Estimates, from a fitted model

Columns: ML-estimated linear thermal expansion coefficient [10⁻⁶/K]; ML-estimated energy of formation [eV per atom]; ML-estimated volume per atom [Å³/atom]
Ni0.99W0.01 is 13 0.00 10.96
Nb2MoO6 is 5.8 -2.58 11.55
Hf2SiSe (space group P6_3/mmc) is 9 -1.12 18.68
Lu2SnTe3Se2 is 13 -1.13 28.4
LiCdSb is 19 -0.44 24.1
Mn3Zn6As4Os6O30 is 6.0 -1.51 12.31
Ca4ScGa3O10 is 7.9 -2.99 13.24
CoF is 14 -1.59 11.43
RbFe4P9O29 is 9 -2.30 12.94
K3MgH5 is 27 -0.32 18.24
Rb3Gd0.24Er2.76P4O16 (space group P2_1/c) is 13 -3.14 15.04
Fe2As0.455P0.455 is 14 -0.29 12.13
Ba4Tl2Cu2CdO10 is 12 -1.77 15.98
Co0.1Zr0.9B0.96 is 6.7 -0.88 13.01
KLa(TeS4)2 is 19 -0.74 26.7
AuSi2 is 10 -0.03 17.73
Zn(FeF4)2 is 13 -2.55 12.55